Surrogate-model predictions

| Formula | Functional | Remark | Work of separation W_sep [J/m2] |
|---|---|---|---|
| In(101)–O-terminated PtCoO2(0001) interface | estimated r2SCAN+rVV10 | this method has passed no lab check, and failed one on pairs that react | 2.8 |